Estimated by a model fitted to DFT

Crystal	Space group	System	Theory	Remark	Result
α-quartz SiO2	P3221	nearest-neighbor pair of selenium replacing an oxygen atom and a gallium atom occupying a silicon site	ML-HSE06	shallow levels aren't counted	(+3/+1) level measured from the valence band maximum 0.91 eV
wurtzite GaN	P63mc	F interstitial immediately neighbouring Si at a site normally held by N	ML-estimated HSE06	-	binding energy (positive if they attract) (Si_N(+1) + F_i(-1) → Si_N–F_i(0)) 1.75 eV
sapphire (Al2O3)	-	As on Al's site next to F on O's site	ML-HSE06	-	binding energy (positive if they attract) (As_Al(0) + F_O(+1) → As_Al–F_O(+1)) 0.6 eV
h-BN	-	nearest-neighbor pair of a germanium atom occupying a boron site and a beryllium atom occupying a boron site	ML-estimated HSE06	-	binding energy for Be_B(-1) + Ge_B(+1) → Be_B–Ge_B(0) 1.12 eV
monoclinic HfO2	-	Y_Hf-Li_i complex	ML-estimated HSE06	-	neutral complex dissociation energy 5.28 eV
Au	Fm-3m	K hopping via vacancies, fcc, on Au's site, paired with a vacancy of Au	estimated r2SCAN	-	migration barrier 1.88 eV
Hf0.5Zr0.5O2 in hafnia's polar orthorhombic form, with Hf and Zr in alternate (001) planes	-	first-neighbour pair formed by a single Zr vacancy and K occupying one Hf site	ML-estimated HSE06	shallow levels aren't counted	transition level above valence band (-3/-5) 2.28 eV
3C-SiC	-	Ta(Si) diffusing via V(Si) [+1]	ML-predicted r2SCAN	-	diffusion barrier 5.87 eV
hexagonal La2O3	-	nearest-neighbor pair of a Ni_i interstitial and a Sn atom occupying a La site	surrogate HSE06	-	binding energy (positive if they attract) (Sn_La(+1) + Ni_i(0) → Sn_La–Ni_i(+1)) 0.74 eV
zircon (ZrSiO4)	-	nearest-neighbour pair of substitutional Li on the Zr site and substitutional Ti on the Si site	ML-estimated HSE06	-	binding energy (positive if they attract) (between neutral defects) 0.58 eV
zinc-blende SiGe	-	H on Si's site next to Pd on Si's site, an ordered alloy	estimated HSE06	-	neutral-state association energy 1.01 eV
Cu2O	Pn-3m	nearest-neighbour pair of substitutional C on the O site and the C_O substitutional defect	ML-estimated HSE06	-	pair binding energy at total charge +1 1.63 eV
CdTe	F-43m	S interstitial with charge 0, zinc-blende	ML-estimated r2SCAN	-	migration energy 0.55 eV
monoclinic ZrO2	-	Zn on interstitial sites in the 0 charge state	ML-predicted r2SCAN	-	energy barrier for diffusion (excluding formation) 2.2 eV
zinc-blende BAs	-	Ta in interstitial configuration in charge state +4	ML-estimated HSE06	-	migration enthalpy 2.74 eV
AlAs	F-43m	Zn(i)(0), zinc-blende	ML-estimated r2SCAN	-	migration enthalpy 0.8 eV
zinc-blende GaAs	-	Si_Ga-Li_i complex	ML-estimated HSE06	-	binding energy (positive if they attract) (Si_Ga(+1) + Li_i(+1) → Si_Ga–Li_i(+2)) -0.38 eV
In0.5Ga0.5As, with In and Ga in alternate (001) planes (the real alloy is mostly random)	-	B on In's site next to O on As's site	ML-estimated HSE06	-	pair binding energy for a Fermi level at mid-gap 0.1 eV
wurtzite AlN	P63mc	nearest-neighbour configuration of Nb substituting for Al and Fe on the Al sublattice	ML-estimated HSE06	-	reaction energy gain for Fe_Al(0) + Nb_Al(+2) → Fe_Al–Nb_Al(+2) 0.06 eV
monoclinic Ga2O3	-	complex of a N_O substitution and Sr substituting for Ga	ML-predicted HSE06	-	binding energy of the -2 complex -0.98 eV
silicon	-	S occupying one Si site paired with a single Cu interstitial at nearest-neighbour distance	ML-estimated HSE06	-	binding energy (positive if they attract) (Fermi level at the conduction band's bottom) 1.14 eV
β-Si3N4	-	Sc replacing a Si atom beside Al at a Si site	ML-HSE06	-	energy lowering upon pairing, Al_Si(0) + Sc_Si(-1) → Al_Si–Sc_Si(-1) 0.23 eV
Y3Al5O12	Ia-3d	Ru_i with charge 0, garnet	surrogate HSE06	-	diffusion barrier 0.98 eV
InGaZnO4	P2/m	Sc in place of one Ga atom next to an O interstitial, an ordered alloy	ML-estimated HSE06	shallow levels aren't counted	transition level above valence band (0/-2) 2.65 eV